Machine-learning estimates (not simulated directly)

- P6<sub>3</sub>/mmc RhTe(10-10) on P4/nmm BaHfN<sub>2</sub>(001): ML-r2SCAN+rVV10 with HSE06 band edges (remark: this method failed a lab check) n-type SBH 1.8 eV